Sr(111) on top of BaO(001) by ML-r²SCAN+rVV10 (remark: this method failed a lab check) -> ideal work of separation (W_sep) 0.52 J/m2
Sn(100) on top of VN(110) by ML-r²SCAN+rVV10 (remark: this method failed a lab check) -> ideal work of separation (W_sep) 1.78 J/m2